Formula & Symmetry & Functional & Predicted onset above band gap [eV] \\
\hline
KNaRuF6 & P-3m1 & ML-r2SCAN shifted to the HSE06 gap & 0.347 \\
PuOCl (plutonium oxychloride) & C2/m, no. 12 & ML-r2SCAN+rVV10 shifted to the HSE06 gap & 0.058 \\